Source of all values: a machine-learned model estimating the named method's output, not calculations or measurements. Some random noise has been added.

In this work, the segregation energy (energy change on moving the dopant from inside the semiconductor to its most stable interface site) for interstitial Ti where ZrB12 meets Si(110) (remark: an idealized interface) at the estimated r2SCAN level is about -1.77 eV.
Estimated attachment energy (one extra neutral interstitial joining a neutral cluster, positive if bound) for interstitial Cl attached to the vacancy-dopant cluster TeV in silicon (estimated HSE06): about 4.02 eV.
We consider Ge substituting for Zn directly beside an extra Zr atom between lattice sites in ZnSe (F-43m), for which the estimated HSE06 association energy (energy released on pairing, with all species neutral) is 2.1 eV.
When a defect pair in monolayer WS2 with Sc occupying one W site next to a single Cu adatom (remark: all defects neutral) is treated with estimated HSE06, the defect-pair binding energy is 2.1 eV.
Turning to Al3Sc(111) on rhombohedral trifluoride-type AlF3(01-12) with Cl impurities at 9.7e14 cm⁻² between them (remark: not checked against measurements), the estimated r2SCAN work of separation (relaxed, with the impurity staying on whichever surface gives the lower energy) amounts to 0.0 J/m2.
The short answer is that the estimated HSE06 neutral complex binding energy for Ta at a site normally held by Si in the first coordination shell of the Cu_i defect in SiGe, ordered as zinc blende (the real alloy is random) is 0.8 eV.
For a system consisting of La on the Si sublattice with a vacancy left by a missing Hf atom as its nearest neighbour in hafnon, HfSiO4, the estimated HSE06 neutral binding energy (referenced to the two isolated neutral defects, positive if pairing is favoured) is 3.5 eV.
